compound & symmetry & case & theory & remark & result \\
\hline
monoclinic CuFe2P4O14 & P2_1/c, #14 & (100) surface & ML-r2SCAN meta-GGA & - & surface energy 0.71 J/m2 \\
amorphous (Al2O3)0.325(HfO2)0.45(MgO)0.225 & - & - & ML-r²SCAN with HSE06's shift & a learned potential made the glass; this method failed a lab check & estimated Tauc gap 5.78 eV \\